Estimates, from a fitted model

For each compound: ML-estimated band gap [electronvolts]; ML-estimated energy of formation [eV/at.]
K2ZnSn2Se5.76O0.24 1.97, -0.85
Nb0.8P1.2O5 4.26, -2.62
CsO8W2Yb (No. 13) 4.17, -2.77
Zn0.94Fe0.01Cr0.04Mn0.01O 3.30, -1.81
Cs0.6Rb0.4PbI3 1.96, -1.05
C0.86Si0.14 4.14, 0.07
Sn1.76Pb1.24O4 2.38, -1.58
BaSr9Si3I8 1.36, -1.41
Cl6Se2Ti (No. 2) 2.06, -1.10
EuI4O12Pd (No. 1) 2.00, -0.79
Ni0.4Mg0.6O 3.91, -2.36
Rb2CdBr4 4.14, -1.67
Al0.95Ga0.05As0.8Sb0.2 1.77, -0.50
KSb(TeO4)2 3.20, -1.45
AsLiSn 0.55, -0.39
Ba2Bi3HgP3S15 2.17, -0.74
CsBiTe2 0.54, -0.63
Ga0.51Al0.49As0.35N0.65 2.35, -0.80
In0.02Al0.98P 2.49, -0.80
Br4Er3Ge4 0.98, -1.28
Na2Ni2O12S3 4.44, -1.70
BaI4Pd 1.66, -1.12
InIrO4 0.51, -1.23
Cu3NbS2.13Se1.87 2.26, -0.65
Br4Zr 3.69, -1.58
Sr0.02Ba1.98PtO4 1.71, -2.15
Mg2Sb2Y0.02Yb0.98 0.74, -0.81
Cs2Sb2Se9V2 1.06, -0.73
Mn2Fe0.97Co0.03WO6 1.87, -2.01
Cr4O21S3Sn6 2.59, -1.82
CuTi0.99In0.01S2 0.85, -1.10
BiCsS6 1.70, -0.46